{"compound": "crystalline IrRu/a-SiO2", "method": "ML-DFT (r2SCAN)", "remark": "a learned potential made the glass; this method failed a lab check", "EWF [eV]": 4.87}
{"compound": "CaFe2SnO6", "space_group": "R3", "system": "(10-11) surface, from the bulk band edges", "method": "ML-r2SCAN+U", "VBM depth below vacuum [eV]": 6.05}
{"compound": "Ca2Ir3Zn", "space_group": "R-3m", "method": "ML-DFT (r2SCAN)", "Drude plasma frequency [eV]": 3.40}
{"compound": "InxGa1−xN (x = 0.3125)/gallium nitride heterostructure on a (10−10) AlN substrate", "method": "ML-HSE06 + SOC", "remark": "this method failed a lab check", "conduction band offset of GaN with respect to In0.3125Ga0.6875N [eV]": 0.84}
{"compound": "neodymium oxysulfide (0001) with a niobium phosphide (001) overlayer", "method": "ML-r2SCAN+rVV10 with HSE06 band edges", "remark": "this method failed a lab check; 4f levels left out", "n-SBH [eV]": 0.91}
{"compound": "ML hafnium disulfide on a ruthenium aluminide (110) electrode", "method": "ML-r2SCAN+rVV10", "work of adhesion W_adh for rigid separation [J/m^2]": 1.61}
{"compound": "N2As", "space_group": "Fddd", "method": "ML-r2SCAN+rVV10", "shear modulus [GPa]": 12.5}
{"compound": "Nd5Bi3", "space_group": "P63/mcm", "method": "ML-r2SCAN+rVV10", "Drude plasma frequency [eV]": 2.57}
{"compound": "Sr2Lu2O5", "space_group": "Pbcm", "method": "ML-r2SCAN+U and HSE06", "εs": 14.2}
{"compound": "K2Ce6Nd6Ir9(01-18) surface", "space_group": "R-3c", "method": "ML-DFT (r2SCAN)", "surface formation energy [J/m^2]": 0.74}
{"compound": "amorphous Sb71Mg29 oxynitride with 36% N", "method": "ML-DFT (r2SCAN)", "remark": "a learned potential made the glass", "estimated band gap (tail states included) [eV]": 2.04}
{"compound": "ScTiN2", "space_group": "P63/mmc", "system": "(11-20) surface", "method": "ML-DFT (r2SCAN)", "surface formation energy [J/m^2]": 2.13}
{"compound": "a-Ti0.52Si0.21Nb0.16La0.11O2.02", "method": "ML-r2SCAN with HSE06's shift", "remark": "a learned potential made the glass; this method failed a lab check", "estimated Eg (Tauc) [eV]": 4.24}
{"compound": "Li3Ca2USe6", "space_group": "C2/m", "system": "V(U) center", "method": "ML-r2SCAN+rVV10 with HSE06 band edges", "remark": "further charges may be stable", "(1+/0) charge transition level above the VBM [eV]": 0.82}
{"compound": "a-Se0.53Ge0.29As0.18", "method": "ML-r2SCAN+D3", "remark": "a learned potential made the glass", "estimated energy gap excluding band tails [eV]": 1.54}
{"compound": "C7H10N2", "space_group": "P21/c", "system": "N(i) center", "method": "ML-hybrid DFT (HSE06)", "remark": "further charges may be stable", "(0/1-) charge transition level above the VBM [eV]": 2.48}